Surrogate-model predictions for known or invented materials.

| formula | space group | theory | estimated band gap [eV] |
|---|---|---|---|
| RbLi2InH6 | R3 | ML-HSE06 | 3.61 |
| HfMgBr4Cl2 | #8 | ML-HSE06 | 4.29 |
| cesium calcium phosphate | #63 | ML-HSE06 | 6.47 |
| Cs3Al10InTe20 | #1 | ML-HSE06 | 2.17 |
| C9H11Cd2NO13 | #2 | ML-HSE06 | 4.59 |
| Zr3Nb2Bi4Pd2 | #215 | ML-HSEsol | 0.64 |
| Mg5VCl12 | C2/m | ML-HSE06 | 4.55 |
| MgCoBO4 | #62 | ML-HSE06 | 4.32 |